Machine-learning estimates, not calculations

{"formula": "I-42d ZnGeAs2(110) on Fm-3m CaF2(110)", "xc": "estimated r2SCAN+rVV10", "W_sep [J/m2]": 0.6}
{"formula": "YbHg(111)/Ni3N(0001) interface", "xc": "estimated r2SCAN+rVV10", "W_sep [J/m2]": 2.9}
{"formula": "ZrC(100)/GeAsSe(001) interface", "xc": "estimated r2SCAN+rVV10", "remark": "this method failed a lab check: work of separation", "W_sep [J/m2]": 0.5}
{"formula": "Cs2TeCl6(100)/SrMoO4(001) interface", "xc": "estimated r2SCAN+rVV10", "W_sep [J/m2]": 0.2}
{"formula": "V3B2(100)/La2BiO2(101) interface", "xc": "estimated r2SCAN+rVV10", "W_sep [J/m2]": 2.2}
{"formula": "P63/mmc Ti2GaC(0001) on P4/mbm YB4(110)", "xc": "estimated r2SCAN+rVV10", "W_sep [J/m2]": 4.5}
{"formula": "LaRh2(111)/Al4CO4(110) interface", "xc": "estimated r2SCAN+rVV10", "remark": "this method failed a lab check: work of separation", "W_sep [J/m2]": 1.9}
{"formula": "TbZn(110)/LaYO3(100) interface", "xc": "estimated r2SCAN+rVV10", "remark": "this method failed a lab check: work of separation", "W_sep [J/m2]": 1.7}
{"formula": "IrAs3(110)/BaSnO3(110) interface", "xc": "estimated r2SCAN+rVV10", "W_sep [J/m2]": 1.8}
{"formula": "Hf2S(10-12)/CuS(0001) interface", "xc": "estimated r2SCAN+rVV10", "W_sep [J/m2]": 3.6}
{"formula": "PtSn2(111)/AgCuS(001) interface", "xc": "estimated r2SCAN+rVV10", "remark": "this method failed a lab check: work of separation", "W_sep [J/m2]": 1.4}
{"formula": "ThNi2(10-10)/Sc2C(01-11) interface", "xc": "estimated r2SCAN+rVV10", "W_sep [J/m2]": 3.4}
{"formula": "Cu(111)/MgSe2(110) interface", "xc": "estimated r2SCAN+rVV10", "remark": "this method failed a lab check: work of separation", "W_sep [J/m2]": 1.6}
{"formula": "Nb3Te4(10-10)/ZnTe(110) interface", "xc": "estimated r2SCAN+rVV10", "remark": "this method failed a lab check: work of separation", "W_sep [J/m2]": 0.7}
{"formula": "Hf2Ge(211)/MoGe2(100) interface", "xc": "estimated r2SCAN+rVV10", "W_sep [J/m2]": 3.4}
{"formula": "Ru(0001)/KLuS2(0001) interface", "xc": "estimated r2SCAN+rVV10", "remark": "this method failed a lab check: work of separation", "W_sep [J/m2]": 0.5}
{"formula": "Fm-3m KBr(100) on P-31m SrSb2O6(10-12)", "xc": "estimated r2SCAN+rVV10", "W_sep [J/m2]": 0.4}
{"formula": "PaN(100)/monoclinic HfO2(10-1) interface", "xc": "estimated r2SCAN+rVV10", "remark": "this method failed a lab check: work of separation", "W_sep [J/m2]": 2.3}
{"formula": "tetragonal YSi2(001)/fcc Co(100) interface", "xc": "estimated r2SCAN+rVV10", "W_sep [J/m2]": 3.8}
{"formula": "MgAu(111)/MgB2(10-10) interface", "xc": "estimated r2SCAN+rVV10", "W_sep [J/m2]": 2.3}
{"formula": "Ca(111) on Pd2Si(11−21) (Fe2P structure)", "xc": "estimated r2SCAN+rVV10", "remark": "this method has passed no lab check, and failed one on pairs that react", "W_sep [J/m2]": 2.4}
{"formula": "tetragonal YSi2(103)/TiC(100) interface", "xc": "estimated r2SCAN+rVV10", "W_sep [J/m2]": 1.9}
{"formula": "Pm-3m MgAg(111) on Im-3m Nb(100)", "xc": "estimated r2SCAN+rVV10", "W_sep [J/m2]": 2.9}
{"formula": "R-3 Mo3Te4(10-11) on P63/mcm Ti5Si3(10-10)", "xc": "estimated r2SCAN+rVV10", "W_sep [J/m2]": 2.2}